Estimated by a model fitted to DFT

* tetragonal hafnium oxide (100)/silica (110) [I-42d] interface: ML-predicted r2SCAN+rVV10 work of separation 2.67 J/m²